Calculated results with some random noise added

Compound; Case; Method; Remark; Equilibrium binding energy at the conduction band's bottom [eV]
monoclinic HfO2; S_O substitution next to tungsten on the hafnium site; approximate HSE06; "some electrons of S_O–W_Hf(-4) may be the host's own; some electrons of W_Hf(-3) may be the host's own; a level of S_O–W_Hf may be missing"; 1.2